| Compound | Theory | Interface energy [J/m²] |
|---|---|---|
| Be5Au contact on InAs(100) | ML-r2SCAN | 0.9 |
| Yb on N-terminated diamond(001) | ML-r2SCAN | 0.8 |
| Ir2Si contact on Ge(100) | ML-r2SCAN | 0.7 |
| Ru contact on AlGaSb2(001) | ML-r2SCAN | 0.9 |
| Tm contact on ZnO(0001) | ML-r2SCAN | -7.1 |
| VGe2 contact on InP(100) | ML-r2SCAN | 1.0 |
| PdGe contact on AlP(110) | ML-r2SCAN | 1.0 |
| Sc on InGaP2(001) | ML-r2SCAN | -3.4 |
| VPt3 contact on β-Ga2O3(001) | ML-r2SCAN | 1.5 |
| Hf5Si3 on Si(110), with segregated Se | ML-r2SCAN | 0.7 |
| PdAs2 on SiGe(110) | ML-r2SCAN | 0.8 |
| Pt2Si contact on InP(110) | ML-r2SCAN | 0.8 |